Surrogate-model predictions

4H-SiC (P63mc), C on Si's site next to Ti on Si's site / ML-predicted DFT-HSE06 / E_bind for C_Si⁰ + Ti_Si¹⁻ → (C_Si-Ti_Si)¹⁻ (isolated defects minus complex) 0.26 eV
alpha-GaN, yttrium replacing gallium adjacent to tungsten replacing gallium / ML-DFT-HSE06 / E_bind for W_Ga¹⁺ + Y_Ga⁰ → (W_Ga-Y_Ga)¹⁺ (isolated defects minus complex) 0.2 eV
h-BN (P63/mmc), Cu on B's site next to La on B's site / ML-estimated DFT-HSE06 / E_bind for Cu_B¹⁻ + La_B⁰ → (Cu_B-La_B)¹⁻ (isolated defects minus complex) 1.13 eV
monoclinic HfO₂, carbon interstitial defect adjacent to niobium replacing hafnium / ML-estimated DFT-HSE06 (remark: shallow levels aren't counted) / (2-/3-) CTL below the CBM 0.65 eV